Machine-learning estimates, not calculations

Crystal; Symmetry; Case; Method; Migration barrier [eV]
HfO2; Pca21; Br migration by the vacancy mechanism, polar orthorhombic, on O's site, paired with a vacancy of O, charge +3; estimated r2SCAN; 1.81